ML estimates for possibly hypothetical materials:

Ni$_3$MoAs$_3$ (No. 63) by ML-r2SCAN+rVV10 → bulk modulus 169 GPa
Rb$_2$NiIO$_6$ (No. 12) by ML-r2SCAN+rVV10 → bulk modulus 50.4 GPa
Ba6CaHg6B18O40 (Pm) by ML-r²SCAN → bulk modulus 76 GPa
Ba$_2$MnIr$_3$Ge$_4$ (No. 225) by ML-r²SCAN → bulk modulus 97 GPa
Mg$_3$Ni$_2$Sn$_4$Mo$_6$ (No. 223) by ML-r2SCAN+rVV10 → bulk modulus 154 GPa
rubidium carnallite (RbMgCl$_3$·6H$_2$O) by ML-r²SCAN → bulk modulus 19.9 GPa
Rh$_4$Pt$_3$P$_2$ (No. 2) by ML-r²SCAN → bulk modulus 231 GPa
Y$_3$Mg$_2$Be$_3$Cu$_{15}$Si$_2$Ag$_5$ (No. 139) by ML-r²SCAN → bulk modulus 114 GPa
C6H6CuN2O4 (C2/c) by ML-r2SCAN+rVV10 → bulk modulus 25.5 GPa
BiMgInTe$_4$ (No. 82) by ML-r2SCAN+rVV10 → bulk modulus 23.8 GPa
BaC$_{33}$O$_{13}$F$_{24}$ (No. 2) by ML-r2SCAN+rVV10 → bulk modulus 13.0 GPa
Mg3NiPt12 (P4/mmm) by ML-r²SCAN → bulk modulus 216 GPa
Pd$_4$In (No. 87) by ML-r²SCAN → bulk modulus 166 GPa
Sm$_2$GaAgSeS$_4$ (No. 12) by ML-r²SCAN → bulk modulus 65 GPa
Mg$_9$Ni$_2$Bi$_2$O$_{15}$ (No. 5) by ML-r2SCAN+U → bulk modulus 138 GPa
HgMn(SeO$_4$)$_2$ (No. 12) by ML-r²SCAN → bulk modulus 40.2 GPa